Estimates, from a fitted model

For each compound: ML-estimated κ_L [W/(m K)]; ML-estimated Debye temperature [K]; ML-estimated shear modulus μ [gigapascals]; ML-estimated thermal conductivity [W/mK]
Mn1 Ru1 Sb6 | 1.6, 243, 42, 2.02
Cu$_{0.44}$Ag$_{0.56}$AlTe$_{2}$ | 2.1, 205, 20, 1.58
Ag6 As5 Sr2 | 1.0, 201, 25, 7.6
Li4 Mn3 P8 Sr4 | 2.5, 338, 35, 2.64
Ag0.01Bi1.8Sn0.2S3 | 0.65, 195, 19, 0.68
Ti$_{0.02}$Ge$_{0.99}$Te$_{0.98}$O$_{0.02}$ | 1.5, 213, 20, 1.51
RuGa0.18Bi2Te0.82 | 0.77, 168, 27, 0.88
Pt1 Sb2 Te1 | 2.4, 209, 33, 2.34